Estimated by a model fitted to DFT

surrogate r2SCAN+rVV10 gives a film of dihafnium silicide (101) on LuRh2(100) a work of separation of 4.28 J/m².
surrogate r2SCAN+rVV10 gives a film of Ti3AlC(100) on tin telluride (100) (remark: this method failed a lab check: work of separation) a work of separation of 1.83 J/m².
surrogate r2SCAN+rVV10 gives a film of Pd7Se4(010) on titanium nickel tin (110) (remark: this method failed a lab check: work of separation) a work of separation of 2.89 J/m².
surrogate r2SCAN+rVV10 gives Fm-3m TiC(100) on R-3c TeO3(12-32) (remark: this method failed a lab check: work of separation) a work of separation of 2.66 J/m².